Estimates for ideal, clean interfaces

film of bcc Cs(100) on marcasite-type CuSe$_{2}$(101); estimated r2SCAN+rVV10; work of separation W$_{sep}$: 1.41 J m⁻²
P-3m1 Ag2F(10-10) on R-3m NaScO2(10-14); estimated r2SCAN+rVV10 (remark: this method failed a lab check: work of separation); work of separation W$_{sep}$: 0.94 J m⁻²
film of AuCu3-type TmIn$_{3}$(100) on hexagonal Cr$_{2}$AlC(0001); estimated r2SCAN+rVV10; work of separation W$_{sep}$: 3.47 J m⁻²
film of hexagonal Sr(0001) on monoclinic CuAl(001); estimated r2SCAN+rVV10; work of separation W$_{sep}$: 2.15 J m⁻²
film of cubic TaC(100) on hexagonal PbI$_{2}$(0001); estimated r2SCAN+rVV10 (remark: this method failed a lab check: work of separation); work of separation W$_{sep}$: 0.42 J m⁻²
P63/mmc C(0001) on P-31c Ti3O(10-10); estimated r2SCAN+rVV10; work of separation W$_{sep}$: 1.28 J m⁻²
film of L12 VIr$_{3}$(111) on hexagonal Tb(10-10); estimated r2SCAN+rVV10; work of separation W$_{sep}$: 4.14 J m⁻²
film of orthorhombic antiperovskite Sr$_{3}$SiO(001) on cubic SrZrO$_{3}$(110); estimated r2SCAN+rVV10; work of separation W$_{sep}$: 0.74 J m⁻²
film of hexagonal NbSe$_{2}$(0001) on 6H SiC(0001)B; estimated r2SCAN+rVV10 (remark: this method failed a lab check: work of separation); work of separation W$_{sep}$: 1.09 J m⁻²
film of orthorhombic K$_{2}$S$_{3}$(010) on trigonal GeO$_{2}$(10-11); estimated r2SCAN+rVV10; work of separation W$_{sep}$: 0.88 J m⁻²
film of rock-salt KI(100) on pyroxene-type BiGaO$_{3}$(100); estimated r2SCAN+rVV10; work of separation W$_{sep}$: 0.57 J m⁻²
Al(111) deposited on Si-terminated CoSi(111); estimated r2SCAN+rVV10 (remark: this method has passed no lab check, and failed one on pairs that react); work of separation W$_{sep}$: 3.08 J m⁻²
film of C49 ZrSi$_{2}$(001) on α-Bi$_{2}$Ti$_{4}$O$_{11}$(100); estimated r2SCAN+rVV10 (remark: this method failed a lab check: work of separation); work of separation W$_{sep}$: 0.95 J m⁻²
I41md NbAs(101) on I4/mmm La2BiO2(103); estimated r2SCAN+rVV10; work of separation W$_{sep}$: 1.36 J m⁻²
film of rock-salt KI(100) on trigonal La$_{2}$O$_{2}$Se(0001); estimated r2SCAN+rVV10; work of separation W$_{sep}$: 0.28 J m⁻²
Pm-3m NbIr3(100) on R-3m CdCl2(0001); estimated r2SCAN+rVV10 (remark: this method failed a lab check: work of separation); work of separation W$_{sep}$: 0.73 J m⁻²
film of tetragonal TiSb$_{2}$(112) on monoclinic Pt$_{3}$Si(11-1); estimated r2SCAN+rVV10; work of separation W$_{sep}$: 2.6 J m⁻²
P63/mmc Os(0001) on Fm-3m PbSe(111); estimated r2SCAN+rVV10 (remark: this method failed a lab check: work of separation); work of separation W$_{sep}$: 1.22 J m⁻²
Rh(001) on BeAl2O4(100) (olivine structure); estimated r2SCAN+rVV10 (remark: this method failed a lab check: a work of adhesion's change between two substrates); work of separation W$_{sep}$: 1.98 J m⁻²
Fm-3m TaN(100) on P63/mmc C(0001); estimated r2SCAN+rVV10; work of separation W$_{sep}$: 0.54 J m⁻²
film of cubic LaTe(100) on tetragonal Na$_{2}$HgO$_{2}$(001); estimated r2SCAN+rVV10 (remark: this method failed a lab check: work of separation); work of separation W$_{sep}$: 1.68 J m⁻²
film of orthorhombic Nb$_{5}$B$_{6}$(010) on cubic CsBr(110); estimated r2SCAN+rVV10 (remark: this method failed a lab check: work of separation); work of separation W$_{sep}$: 0.56 J m⁻²
film of C15 ScNi$_{2}$(110) on hexagonal Tc(0001); estimated r2SCAN+rVV10; work of separation W$_{sep}$: 4.49 J m⁻²
film of cubic ZrIr$_{3}$(110) on α-CdP$_{2}$(100); estimated r2SCAN+rVV10 (remark: this method failed a lab check: work of separation); work of separation W$_{sep}$: 2.96 J m⁻²
film of rhombohedral Ba$_{2}$NF(0001) on tetragonal Rb$_{2}$HgO$_{2}$(001); estimated r2SCAN+rVV10; work of separation W$_{sep}$: 0.2 J m⁻²
film of hexagonal Co(0001) on hexagonal Ru(10-10); estimated r2SCAN+rVV10; work of separation W$_{sep}$: 4.86 J m⁻²
film of D022 NbGa$_{3}$(001) on hexagonal BeO(10-10); estimated r2SCAN+rVV10 (remark: this method failed a lab check: work of separation); work of separation W$_{sep}$: 0.79 J m⁻²
film of rock-salt NiO(100) on trigonal SiO$_{2}$(10-10); estimated r2SCAN+rVV10; work of separation W$_{sep}$: 1.66 J m⁻²
P63/mmc Nd(0001) on Fm-3m BaF2(111); estimated r2SCAN+rVV10 (remark: this method failed a lab check: work of separation); work of separation W$_{sep}$: 0.63 J m⁻²
film of hexagonal CdSe(0001)B on zinc-blende ZnTe(111)A; estimated r2SCAN+rVV10; work of separation W$_{sep}$: 1.36 J m⁻²
film of monoclinic Pt$_{6}$Si$_{5}$(001) on tetragonal CsAgO(110); estimated r2SCAN+rVV10 (remark: this method failed a lab check: work of separation); work of separation W$_{sep}$: 0.77 J m⁻²
film of hexagonal C(0001) on cubic NaF(100); estimated r2SCAN+rVV10 (remark: this method failed a lab check: work of separation); work of separation W$_{sep}$: 0.26 J m⁻²